crystal; space group; case; functional; result
La2Ge2Bi; Cmmm; -; ML-r2SCAN+rVV10; luminous transmittance T_lum for a 10 nm thin film 26.7 %
Sr2PtIn; P21/m; -; ML-r2SCAN; predicted band gap including spin-orbit coupling 0.00 eV
Ba3Mg4In16Ni2Pd6Pt; Amm2; -; ML-r2SCAN; 633 nm reflectance 64.1 %
ordered Mg0.5Zn0.5O; I-42d; (101) surface plane; ML-r2SCAN+rVV10; predicted electronic band gap of the surface 2.13 eV
Ag2Sb2Al2O3Cl8; P-62c; -; ML-r2SCAN+rVV10; VB1–VB2 splitting 0.003 eV
NdNiGe3; P1; -; ML-r2SCAN; crystal density 7.46 g/cm3
Ba2AuGa3Ge4; P-4m2; -; ML-r2SCAN; absorption cross section per unit volume of a small sphere in water from 400 to 700 nm 13.1 μm²/μm³
CaYAu2Al4; Amm2; -; ML-r2SCAN; lateral contraction ratio ν 0.230